Calculated results with some random noise added

compound  symmetry  system  method  remark  result
HfO2  Pca21  Ta migration by the vacancy mechanism, polar orthorhombic, on Hf's site, paired with a vacancy of Hf, charge -3  approximate HSE06  -  kinetic barrier to long-range diffusion (along [0 0 1]) 2.57 eV
HfZrO4  Pc  C_O-Sr_Hf pair, an ordered alloy  approximate HSE06  -  thermodynamic -3/-4 level above the valence band 3.82 eV
4H-SiC  -  C interstitial and an interstitial C atom side by side  approximate HSE06  -  pair binding energy at total charge +2 3.59 eV
Al2O3  R-3c  vacancy-assisted Fe on Al sites (with V_Al), q = -3, corundum, unpaired electrons: 5  approximate HSE06  1 of the search's elastic bands or relaxations gave no result, which could hide a lower path  long-range migration barrier (in all three dimensions) 1.71 eV
silicon  -  P_Si-H_i complex  approximate HSE06  -  thermodynamic charge transition level (+2/0) from the valence band 0.1 eV
β-Ga2O3  -  substitutional nitrogen on the oxygen sublattice beside beryllium replacing a gallium atom  approximate HSE06  -  binding energy (positive if they attract) (Be_Ga(-1) + N_O(-1) → Be_Ga–N_O(-2)) -0.82 eV